{"compound": "double perovskite Ba2InO6Sb", "method": "ML-r2SCAN meta-GGA", "Debye temperature [K]": 483}
{"compound": "Al2Pd3Sn", "space_group": "P-3m1", "method": "ML-r2SCAN meta-GGA", "Debye temperature [K]": 295}
{"compound": "PtZr4", "space_group": "Ccce", "method": "ML-r2SCAN meta-GGA", "Debye temperature [K]": 259}
{"compound": "CaFe2TiZn2", "space_group": "P3", "method": "ML-r2SCAN meta-GGA", "Debye temperature [K]": 322}
{"compound": "Ca2RhSr2", "space_group": "P4/mmm", "method": "ML-r2SCAN meta-GGA", "Debye temperature [K]": 207}
{"compound": "Ag2Al3Au18La2Mn2", "space_group": "Amm2", "method": "ML-r2SCAN meta-GGA", "Debye temperature [K]": 174}
{"compound": "Ba4O6Ru", "space_group": "R-3c", "method": "ML-r2SCAN meta-GGA", "Debye temperature [K]": 321}
{"compound": "MnBa3Al", "space_group": "Cmcm", "method": "ML-r2SCAN meta-GGA", "Debye temperature [K]": 138}
{"compound": "BiCrF8", "space_group": "Pm", "method": "ML-r2SCAN+rVV10", "Debye temperature [K]": 263}
{"compound": "O9Ru2Yb3", "space_group": "R-3c", "method": "ML-r2SCAN meta-GGA", "Debye temperature [K]": 439}
{"compound": "RbCa3MoAs2HO12", "space_group": "P21/c", "method": "ML-r2SCAN meta-GGA", "Debye temperature [K]": 390}
{"compound": "Ga3GeSc4", "space_group": "Pmm2", "method": "ML-r2SCAN meta-GGA", "Debye temperature [K]": 414}